Estimated by a model fitted to DFT

orthorhombic Ru₂Si (001)/hexagonal YSi₂ (101̄1) stack by ML-predicted r²SCAN+rVV10 => work of separation 3.7 J/m²